Output of a DFT surrogate for possibly hypothetical materials

When the β-Al1.25In0.25Ga0.5O3/β-(AlxGa1−x)2O3 (x = 0.25) heterojunction, coherently strained to (010)-oriented β-Al1.25In0.25Ga0.5O3 is calculated with an ML model of a dielectric-dependent hybrid+SOC (remark: this method failed a lab check), the valence-band edge of β-Al1.25In0.25Ga0.5O3 above that of β-Al0.5Ga1.5O3 is -0.21 eV.